ML-r2SCAN+rVV10 gives MnZn4Se4O in P-1 a shear modulus of 23.4 GPa.
ML-r²SCAN predicts that ScNiB2 in Cmcm has a shear modulus of 151 GPa.
ML-r²SCAN gives Sb4As6Rh9Se8 in C2/m a shear modulus of 71 GPa.
ML-r2SCAN+rVV10 predicts that Ca4S3Cl2 in I-4m2 has a shear modulus of 27.7 GPa.
ML-r²SCAN gives Ti6Tl3V2Ga3 in R-3m a shear modulus of 51 GPa.
ML-r2SCAN+U gives Li3MnFeSc3O8 in C2 a shear modulus of 77 GPa.
ML-r²SCAN gives AlCr3Te6 in R-3 a shear modulus of 28.6 GPa.
ML-GGA-PBEsol gives HfPd5Se in P4/mmm a shear modulus of 44.8 GPa.
ML-r²SCAN predicts that RhCu4Ga5 in P4/mmm has a shear modulus of 31.2 GPa.
ML-r²SCAN gives Ti9C2N4 in P-3c1 a shear modulus of 129 GPa.
ML-r²SCAN gives TiAgZn2 in Fm-3m a shear modulus of 41.0 GPa.
ML-r²SCAN predicts that La5Y3Si6C in P21/c has a shear modulus of 39.3 GPa.
ML-r2SCAN+rVV10 gives Y6Sc4Ni5Se5 in P-3m1 a shear modulus of 40.2 GPa.
ML-r²SCAN predicts that Zr3Ni2PtAl3 in P-62m has a shear modulus of 70 GPa.
ML-r²SCAN gives La6MgSn in P4/mmm a shear modulus of 19.6 GPa.
ML-r²SCAN predicts that Sr2Au3Zn4In in P-4m2 has a shear modulus of 16.5 GPa.
ML-r2SCAN+rVV10 gives LiGaSe2 in Pmc21 a shear modulus of 18.3 GPa.
ML-r²SCAN gives ordered Ti0.5Zr0.5Ir3 in Fm-3m a shear modulus of 183 GPa.
ML-r²SCAN gives Li3Y4Zr9Nb2C10 in R-3m a shear modulus of 55 GPa.
ML-r²SCAN predicts that HfNi2ZnSi4 in I4/mmm has a shear modulus of 82 GPa.
ML-r²SCAN gives Ti3HfN3 in I-43m a shear modulus of 127 GPa.
ML-r2SCAN+rVV10 predicts that Ir2Pd in P-3m1 has a shear modulus of 154 GPa.
ML-r2SCAN+rVV10 predicts that K3Os(SO2)(SbN)4·H2O in P-1 has a shear modulus of 16.0 GPa.
ML-r²SCAN gives La3Pd2Ga in Cmcm a shear modulus of 14.3 GPa.